Task: estimate the ML-r2SCAN result for KGeSN (Pmm2).
Answer: band-gap shift per unit pressure 76 meV/GPa

Task: estimate the ML-r2SCAN result for Ca4Si7Ti8 (Pbam).
Answer: reflectivity at 633 nm 49 %

Q: What does ML-r2SCAN give for Ni3OSi4Sr2 (P-4m2)?
A: The vt is 3.4 km s⁻¹.

Task: estimate the ML-r2SCAN result for CaGa2Pd2Sn2YZn2 (P4/mmm).
Answer: single-crystal elastic constant C11 131 GPa

Task: estimate the ML-r2SCAN result for Hf2N8Si3Ti3 (Pm-3m).
Answer: elastic modulus (E) 359 GPa

Task: estimate the ML-r²SCAN+rVV10 result for Al2NbPd3Sr6 (P31m).
Answer: rms electron group velocity at EF 3.1 ×10⁵ m/s

Task: estimate the ML-r2SCAN result for Ga4InLa2Rh3 (P-4m2).
Answer: single-crystal elastic constant C66 15 GPa

Q: What does ML-r2SCAN give for GeNdSi (P4/nmm)?
A: The real relative permittivity (n² − k²) at 633 nm is -5.

Task: estimate the ML-r²SCAN+rVV10 result for Ba4OSSe2 (Imma).
Answer: ν 0.28

Task: estimate the ML-r²SCAN+U result for Mg3Mn3O10Ti2 (P-1).
Answer: cell volume per atom 11 Å³/atom

Task: estimate the ML-r²SCAN with HSE06 band edges result for Pd5B2 in contact with Si(111) (remark: this method failed a lab check).
Answer: Schottky barrier to the valence band 0.5 eV

Q: What does ML-r2SCAN give for Co2LaPdTe6 (R3)?
A: The T_MFA is 237 K.